Machine-learning estimates, not calculations

compound, symmetry, system, method, result
β-Ga2O3, C2/m, "nearest-neighbor pair of an extra, interstitial Cl atom and Zr replacing a Ga atom", estimated HSE06, fixed-charge binding energy for Zr_Ga(+1) + Cl_i(-1) → Zr_Ga–Cl_i(0) 0.98 eV
monoclinic HfO2, -, 1NN complex of interstitial Cr with the Al_Hf substitutional defect, ML-HSE06, reaction energy gain for Al_Hf(-1) + Cr_i(+3) → Al_Hf–Cr_i(+2) 1.89 eV